F1 H14 Na5 O5 Si10 [P2₁] / ML-r2SCAN+rVV10 shifted to the HSE06 gap / absorption coefficient at 589 nm from direct transitions 0 per μm